Estimates, from a fitted model

For each compound: ML-estimated enthalpy of formation [eV/atom]; ML-estimated average atomic volume [Å³]; ML-estimated Debye temperature [K]
Br1 Cl2 O2 Rb1: -0.78 24.9 140
LiAl$_{0.85}$Si$_{0.15}$: -0.23 16.04 520
Ga1 K6 Mo9 Nd1 O33: -2.20 16.21 280
Cd2 H1 K1 O7 Se2: -1.30 14.77 260
Ag2 Ni1 S4 Sn1: -0.36 21.3 210
Al2 Mn1 Ni1: -0.45 12.86 530
europium hafnate pyrochlore: -3.71 13.28 440
As1 F8 Y1: -3.06 14.42 270
S3 Sn1: -0.49 22.6 240
K2 O8 Te3 Zn1: -1.50 17.12 250
Al1 Ga3 H13 Li1: -0.03 12.50 280
Bi4 Rb1 Te6: -0.33 35.5 150
EuTiInPt5: -0.85 17.17 220
Cd1 F20 Sn3 Sr3: -3.18 14.98 270
Li3PSe4: -0.89 22.6 210
Na1 Sn6 (Cmcm): -0.12 28.6 170
Pt2 Rh5: -0.02 14.14 420
NbO$_{0.318}$N$_{0.742}$ (Fm$\bar{3}$m): -1.44 11.14 410
Ru2 Sm5: -0.28 26.7 180
Mo1 V3: -0.08 14.14 360
Br6 Cs2 Li1 Lu1: -2.15 33.4 150
Ag1 Ce1 F5 Pr1 S1: -3.41 15.67 300
iridium diboride (IrB$_2$): -0.17 9.13 420
Cr1 N3 Ti2: -1.46 9.38 770